Neural-network predictions for known or invented materials (not calculations):

## BWN3 (100) surface (space group Ama2), from the bulk band edges
ML-HSE06 results
ionization energy: 6.57 eV

## Gd2Po4O11 (space group C2/c), (100) surface
ML-r2SCAN+rVV10 results
ionization energy: 5.35 eV

## non-crystalline SiAlTaOxNy (Si:Al:Ta = 75:13:12, O:N = 34:66)
ML-r2SCAN with HSE06's shift results
remark: a learned potential made the glass; this method failed a lab check
estimated Tauc gap: 3.76 eV

## BiAgBaO3 (space group P21/m)
ML-HSE06 results
estimated band gap: 2.99 eV

## P6/mmm LaGa2(10-11) on R-3m KHoO2(10-14)
ML-r2SCAN+rVV10 with HSE06 band edges results
remark: this method failed a lab check; 4f levels left out
electron barrier: 1.95 eV

## junction between AlGaP (56.25% Al) and germanium, (001) orientation, at the in-plane lattice constant of InP
ML-HSE06 + spin-orbit coupling results
remark: this method failed a lab check
electron barrier from the first layer into the second: -0.12 eV

## Li14As2O3N6 (space group P-3), 300 K
ML-r²SCAN results
isotopically pure lattice thermal conductivity: 7.0 W/(m K)

## non-crystalline As0.41Sb0.09Te0.5
an ML model of a learned potential results
density: 5.50 g/cm³

## interface between ruthenium aluminide (110) and hafnium germanate (112)
ML-r2SCAN+rVV10 results
remark: this method failed a lab check
work of separation: 2.03 J/m²

## SnPtF6 (space group C2/m), 300 K
ML-r²SCAN results
isotopically pure lattice thermal conductivity: 2.62 W/(m K)

## Ag2SrSiTe4 (space group P1)
ML-r²SCAN results
electronic permittivity by r2SCAN: 8.8

## junction between Al0.0625Ga0.9375P0.375Sb0.625 and gallium arsenide, (001) orientation, at the in-plane lattice constant of GaSb
ML-HSE06 + spin-orbit coupling results
remark: this method failed a lab check
hole barrier from the first layer into the second: 0.10 eV